Estimates for ideal, clean interfaces

Sc(0001) on N-ended Ta2N(11−21) (ε-Fe2N structure) by ML-r²SCAN+rVV10 (remark: this method has passed no lab check, and failed one on pairs that react) -> interfacial cleavage energy 3.7 J m⁻²
CuZn(110)/AlF3(01−12) by ML-r²SCAN+rVV10 (remark: this method failed a lab check: a work of adhesion's change between two substrates) -> interfacial cleavage energy 0.3 J m⁻²
Pnma TiSi(001) on F-43m GaP(110) by ML-r²SCAN+rVV10 (remark: this method failed a lab check: work of separation) -> work of separation (WoS) 1.4 J m⁻²
Re(0001)/Si-terminated RuSi(111) by ML-r²SCAN+rVV10 (remark: this method has passed no lab check, and failed one on pairs that react) -> interfacial cleavage energy 4.3 J m⁻²
Immm V3B4(110) on P63/mmc C(0001) by ML-r²SCAN+rVV10 -> work of separation (WoS) 0.4 J m⁻²
spinel ZnCr2O4(100)/tetragonal Bi2O2Te(103) by ML-r²SCAN+rVV10 -> work of separation (WoS) 1.5 J m⁻²
Fd-3m Ti2C(100) on Imma BaAg2(112) by ML-r²SCAN+rVV10 -> work of separation (WoS) 1.8 J m⁻²
orthorhombic Ag3PS4(010)/rhombohedral RbLaS2(0001) by ML-r²SCAN+rVV10 -> work of separation (WoS) 0.3 J m⁻²
cubic Cu3Au(100)/brownmillerite Ba2In2O5(100) by ML-r²SCAN+rVV10 (remark: this method failed a lab check: work of separation) -> work of separation (WoS) 2 J m⁻²
orthorhombic CuTe(001)/cubic NbC(100) by ML-r²SCAN+rVV10 -> work of separation (WoS) 0.8 J m⁻²
cubic NiMnSb(110)/fcc Pd(111) by ML-r²SCAN+rVV10 -> work of separation (WoS) 3.6 J m⁻²
hcp Er(0001)/trigonal Ti2O(10-10) by ML-r²SCAN+rVV10 -> work of separation (WoS) 3.4 J m⁻²
hexagonal Ti2AlC(0001)/hexagonal Ni3N(10-11) by ML-r²SCAN+rVV10 -> work of separation (WoS) 4.7 J m⁻²
Fm-3m MgO(100) on F-43m YNiSb(110) by ML-r²SCAN+rVV10 -> work of separation (WoS) 0.7 J m⁻²
cubic PbS(110)/tetragonal CuAlSe2(101) by ML-r²SCAN+rVV10 -> work of separation (WoS) 0.7 J m⁻²
trigonal Ni2In3(01-11)/fcc Th(110) by ML-r²SCAN+rVV10 -> work of separation (WoS) 2.5 J m⁻²